- Rb3MnAl6Ge3S3O8 [P21/c]: ML-r2SCAN+rVV10 m<sub>h</sub>* 2.8 mₑ
- La2Mn3Te12Pd [P2/m]: ML-r²SCAN heat of formation -0.7 eV per atom
- CuMn<sub>4</sub>Te<sub>8</sub> [#216]: ML-r²SCAN plasma frequency 2.9 eV
- monolayer InSe on As(0001): ML-r2SCAN+rVV10 with HSE06 band edges (remark: this method failed a lab check) Schottky barrier height for electrons 0.5 eV